Task: estimate the ML-HSE06 on a learned potential's paths result for diffusion of interstitial silver in orthorhombic HgAgSI (Pmma) (ion charge: 1, path: the easiest).
Answer: migration barrier 0.1 eV

Q: What does ML-HSE06 on a learned potential's paths give for nitrogen vacancy (V<sub>N</sub>) diffusion in cation-ordered orthorhombic zinc titanium nitride (ion charge: -3, path: the easiest)?
A: The migration barrier is 1.4 eV.